ML-HSE06 with spin–orbit coupling predicts that GaP/Al0.3125Ga0.6875As on GaP(110) (remark: this method failed a lab check) has an electron barrier from the first layer into the second of -0.29 eV.